# Estimates from a network trained on simulations for known or invented materials (not first-principles results)

Calculations on β-Ga2O3(001) covered by YNi3 with ML-DFT-r2SCAN yield an areal energy density of the interface of -2.1 J/m². With ML-DFT-r2SCAN, we obtain for Hf6Zn7(01-18) (R-3m) a work function φ of 4.0 eV. With ML-r2SCAN+U, we obtain for Sr3Fe3TaSi2O14 (P321) a direction-averaged coefficient of linear thermal expansion (CLTE) at 300 K of 6 ppm/°C. With ML-r2SCAN+U, we obtain for CaCr2O6 (Cmcm) a modulus of elasticity in shear of 28 GPa. Calculations on As vacancy in BeZnSi2As4 (Pc) with ML-DFT-HSE06 (remark: further charges may be stable) yield an ε(+/0) − Ev of 0.5 eV. With ML-r2SCAN+rVV10, we obtain for Hg4KSbTe3 (P-43m) a bulk elastic modulus of 36 GPa. Calculations on amorphous Si0.69Ta0.16Y0.15O1.13N0.58 with ML-DFT-r2SCAN (remark: a learned potential made the glass) yield a formation energy E_f of -2.3 eV per atom. Calculations on AsClFH4NO4(210) (P213) with ML-DFT-r2SCAN yield a surface formation energy of 0.2 J/m². With ML-DFT-r2SCAN, we obtain for CaIr4Mg2Mn6(011) (Cmcm) a surface formation energy of 1.6 J/m². Calculations on AsNi6S2 (P-62m) with ML-DFT-PBEsol yield an estimated band-gap energy of 0.0 eV. Calculations on Ta3Al2Cu2O10 (Ibam) with ML-DFT-r2SCAN yield a bulk elastic modulus of 207 GPa. With ML-DFT-HSE06, we obtain for rubidium hexabromotitanate(IV) (Rb2TiBr6) (P21/c) an estimated band-gap energy of 2.6 eV. With ML-DFT-r2SCAN, we obtain for gadolinium indate (GdInO3) (Cmc21) a formation energy of -2.7 eV per atom. With ML-r2SCAN+rVV10, we obtain for amorphous Ta0.61Al0.39O0.97N0.76 (remark: a learned potential made the glass) an elastic modulus of 150 GPa. With ML-BEEF-vdW, on RPBE's structures, we obtain for Pd2Rh2Y7(101) (Imm2) an E_ads of COOH (BEEF-vdW) of -2.6 eV. Calculations on LaCu(SN4)2 (P1) with ML-DFT-r2SCAN yield a formation energy of -0.1 eV per atom.